# A fitted model's guesses

We ran an ML model of the study of a defect (r2SCAN, against HSE06's band edges) on interstitial H in Ag2BeSiS4 (I-4) (remark: further charges may be stable) and found that its defect formation enthalpy at mid-gap E_F under the growth conditions most favourable to the defect is 1.98 eV.
When a Tl dopant on a H site in H8N3O2P (P21/c) (under the most favorable growth conditions for the defect) is calculated with ML-r2SCAN with HSE06 band edges (remark: further charges may be stable), the energy of defect formation with the Fermi level at the gap centre is 1.83 eV.
When a Se self-interstitial in Be2Se4Si (I-42m) (under the most favorable growth conditions for the defect) is calculated with ML-r2SCAN+rVV10 with HSE06 band edges (remark: further charges may be stable), the energy of defect formation with the Fermi level at the gap centre is 2.50 eV.
When a H interstitial defect in Ag2CdSSe3Sn (Cm) (under the most favorable growth conditions for the defect) is calculated with ML-r2SCAN+rVV10 with HSE06 band edges (remark: further charges may be stable), the energy of defect formation with the Fermi level at the gap centre is 1.11 eV.
We ran an ML model of the study of a defect (r2SCAN+rVV10, against HSE06's band edges) on Re on Mo's site in MoS2 (P63/mmc) (remark: further charges may be stable) and found that its defect formation enthalpy at mid-gap E_F under the growth conditions most favourable to the defect is 0.67 eV.
When a Zr antisite on the Ba site in As6BaO24Zr4 (R-3) (under the most favorable growth conditions for the defect) is calculated with ML-r2SCAN with HSE06 band edges (remark: further charges may be stable), the energy of defect formation with the Fermi level at the gap centre is 3.81 eV.
When a Mg dopant on a Hf site in HfS2 (hafnium disulfide) (P63mc) (under the most favorable growth conditions for the defect) is calculated with ML-r2SCAN+rVV10 with HSE06 band edges (remark: further charges may be stable), the energy of defect formation with the Fermi level at the gap centre is 1.21 eV.
When a N dopant on a S site in CsGePS8V2 (P-1) is calculated with an ML model of the study of a defect (r2SCAN+rVV10, against HSE06's band edges) (remark: further charges may be stable), the defect formation enthalpy at mid-gap E_F under the growth conditions most favourable to the defect is 1.93 eV.